Output of a DFT surrogate for possibly hypothetical materials (not first-principles results):

Compound & Theory & Interfacial energy γ [J/m^2] \\
\hline
BeTe(001)–PdGa interface & ML-r2SCAN meta-GGA & 1.0 \\
MgAg on BAs(110) & ML-r2SCAN meta-GGA & 0.8 \\